Approximate values: calculated results with some random noise added.

The table lists the approximate DFT-r2SCAN lowest energy found relative to the nearest pair (charge -2, 4.86 Å apart) for the Al_Zn-V_In associate in ZnGaInO4 (P2/m, modeled as an ordered alloy) (remark: Al_Zn–v_In can rearrange into a lower defect) as about 0.2 eV.
In approximate DFT-r2SCAN, the lowest energy found relative to the nearest pair (charge -2, 4.41 Å apart) associated with N on O's site next to Na on Sn's site in alpha-SnO (P4/nmm) is about -0.4 eV.
This section concerns the Sn_Zn-V_Zn associate in ZnO, whose lowest energy found relative to the nearest pair (charge 0, 4.56 Å apart) in approximate DFT-r2SCAN is about 0.72 eV.
We consider Ca on Al's site next to Zr on Al's site in wurtzite AlN (P63mc), for which the approximate DFT-r2SCAN lowest energy found relative to the nearest pair (charge 0, 4.37 Å apart) is 0.0 eV.
The approximate DFT-r2SCAN functional places the lowest energy found relative to the nearest pair (charge +2, 4.5 Å apart) for the Ge_Ga-Ge_Ga associate in GaN at -0.29 eV.
The lowest energy found relative to the nearest pair (charge -1, 4.35 Å apart) obtained with approximate DFT-r2SCAN for a vacancy of Al next to a vacancy of O in rhombohedral LaAlO3 (R-3c) is 0.58 eV.
Our approximate DFT-r2SCAN estimate of the lowest energy found relative to the nearest pair (charge 0, 4.61 Å apart) for the Se_S-W_Mo associate in 2H-MoS2 (P63/mmc) is about 0.00 eV.
Approximate DFT-r2SCAN lowest energy found relative to the nearest pair (charge +1, 4.35 Å apart) for B on C's site next to O on C's site in 4H-SiC (P63mc): about 0.48 eV.
